Surrogate-model predictions for known or invented materials (not first-principles results)

At the ML-r²SCAN+rVV10 level, P4/mmm CuAu(101) on Fm-3m NiO(100) shows an interface dipole of 1.0 eV.